Surrogate-model predictions

ML-predicted r²SCAN+rVV10 run on orthorhombic YSi (001) with a cubic HfRu (110) overlayer finished: work of separation = 2.73 J/m²
ML-predicted r²SCAN+rVV10 run on trigonal Ni2In3 (0001) with a cubic RuAl (110) overlayer finished: work of separation = 2.61 J/m²
ML-predicted r²SCAN+rVV10 run on orthorhombic BaSiN2 (010) with a cubic LaCd (100) overlayer (remark: this method failed a lab check: work of separation) finished: work of separation = 0.58 J/m²
ML-predicted r²SCAN+rVV10 run on Ag (001) on a N-terminated Ti3AlN (111) substrate (remark: this method has passed no lab check, and failed one on pairs that react) finished: work of separation = 1.91 J/m²
ML-predicted r²SCAN+rVV10 run on rhombohedral Al2O3 (0001) with a monoclinic ZnV2O6 (001) overlayer finished: work of separation = 1.22 J/m²
ML-predicted r²SCAN+rVV10 run on Pm-3m HfRu(110) on Pm-3m SrHg(111) finished: work of separation = 2.04 J/m²
ML-predicted r²SCAN+rVV10 run on tetragonal PbTiO3 (210) with a tetragonal V3B2 (110) overlayer (remark: this method failed a lab check: work of separation) finished: work of separation = 3.32 J/m²
ML-predicted r²SCAN+rVV10 run on tetragonal AgInS2 (110) with a cubic LaS (100) overlayer (remark: this method failed a lab check: work of separation) finished: work of separation = 1.38 J/m²
ML-predicted r²SCAN+rVV10 run on cubic GaP (110) with a cubic ZrRu (110) overlayer (remark: this method failed a lab check: work of separation) finished: work of separation = 2.86 J/m²
ML-predicted r²SCAN+rVV10 run on fcc Al (110) with a monoclinic Ni3Sn4 (20-1) overlayer finished: work of separation = 2.2 J/m²
ML-predicted r²SCAN+rVV10 run on R-3m MoB2(10-11) on Pnnm CaBr2(100) (remark: this method failed a lab check: work of separation) finished: work of separation = 1.1 J/m²
ML-predicted r²SCAN+rVV10 run on CuPd (110) on a HfSiO4 (100) substrate (remark: this method failed a lab check: a work of adhesion's change between two substrates) finished: work of separation = 1.02 J/m²
ML-predicted r²SCAN+rVV10 run on trigonal PtS2 (0001) with a rhombohedral KSmS2 (10-11) overlayer finished: work of separation = 0.28 J/m²
ML-predicted r²SCAN+rVV10 run on cubic Sc3InN (110) with a fcc Au (111) overlayer finished: work of separation = 2.84 J/m²
ML-predicted r²SCAN+rVV10 run on Zr(0001) on B-ended YB2(0001) (aluminium diboride structure) (remark: this method has passed no lab check, and failed one on pairs that react) finished: work of separation = 7.59 J/m²
ML-predicted r²SCAN+rVV10 run on hexagonal WN (10-10) with a hexagonal TaSi2 (0001) overlayer finished: work of separation = 2.46 J/m²
ML-predicted r²SCAN+rVV10 run on CsCl-type TbZn (111) with a tetragonal VNi3 (112) overlayer finished: work of separation = 3.47 J/m²
ML-predicted r²SCAN+rVV10 run on Au (001) on a tetragonal zirconia-type HfO2 (101) substrate (remark: this method failed a lab check: a work of adhesion's change between two substrates) finished: work of separation = 0.82 J/m²
ML-predicted r²SCAN+rVV10 run on tetragonal NbP (103) with a cubic HfRu (110) overlayer finished: work of separation = 3.7 J/m²
ML-predicted r²SCAN+rVV10 run on Ni (111) on a Ni2Si (210) substrate (remark: this method has passed no lab check, and failed one on pairs that react) finished: work of separation = 4.54 J/m²
ML-predicted r²SCAN+rVV10 run on cubic SrS (100) with a delafossite PtCoO2 (0001) overlayer (remark: this method failed a lab check: work of separation) finished: work of separation = 2.22 J/m²
ML-predicted r²SCAN+rVV10 run on trigonal MgI2 (0001) with a rhombohedral CaCN2 (01-12) overlayer finished: work of separation = 0.26 J/m²
ML-predicted r²SCAN+rVV10 run on hexagonal Cd (10-10) with a cubic CoSi (111) overlayer finished: work of separation = 2.4 J/m²
ML-predicted r²SCAN+rVV10 run on Mg (0001) on a Sr2TiO4 (001) substrate (remark: this method failed a lab check: a work of adhesion's change between two substrates) finished: work of separation = 0.78 J/m²
ML-predicted r²SCAN+rVV10 run on Fm-3m RbBr(100) on R-3m Ba3V2O8(0001) finished: work of separation = 0.42 J/m²
ML-predicted r²SCAN+rVV10 run on tetragonal Y2BiO2 (103) with a tetragonal TaP (101) overlayer finished: work of separation = 1.53 J/m²
ML-predicted r²SCAN+rVV10 run on rhombohedral Sb (0001) with a hexagonal Y5Ge3 (0001) overlayer finished: work of separation = 1.64 J/m²
ML-predicted r²SCAN+rVV10 run on Hf(0001) on HfN(001) (rock salt structure) (remark: this method has passed no lab check, and failed one on pairs that react) finished: work of separation = 2.97 J/m²
ML-predicted r²SCAN+rVV10 run on hexagonal ScAl3C3 (0001) with a rhombohedral InF3 (01-12) overlayer finished: work of separation = 2.37 J/m²
ML-predicted r²SCAN+rVV10 run on Bi (0001) on a rutile-type TiO2 (110) substrate (remark: this method failed a lab check: a work of adhesion's change between two substrates) finished: work of separation = 0.5 J/m²
ML-predicted r²SCAN+rVV10 run on Fm-3m PtIn2(110) on Fm-3m LaMg3(110) finished: work of separation = 2.08 J/m²
ML-predicted r²SCAN+rVV10 run on orthorhombic YSi (001) with a tetragonal CoPt (001) overlayer finished: work of separation = 3.51 J/m²